- CsBC4O8 [No. 160]: ML-r²SCAN phonon free energy at 1000 K -129 meV/atom
- Pt4SiN [R-3m]: ML-r²SCAN lowest plasmon energy 19.1 eV
- Zr23PaGaC6 [P4/mmm]: ML-r²SCAN C12 82 GPa
- Ba2Ag2CuZnF14 [No. 15]: ML-r²SCAN shifted to the HSE06 gap 589 nm refractive index 2.12
- Ag2AlTlS2Se2 [No. 5]: ML-r²SCAN+rVV10 and r²SCAN average LO phonon energy 22.0 meV
- Fe2MoIn [No. 123]: ML-r²SCAN D(EF) with spin-orbit interaction 0.533 per eV per atom
- MgSnTe2 [P3m1]: ML-r²SCAN+rVV10 mass-specific isochoric heat capacity at 298 K 0.238 J/(g K)
- Y7Ag3As4 [No. 8]: ML-r²SCAN plasma frequency along the direction where it is lowest 1.43 eV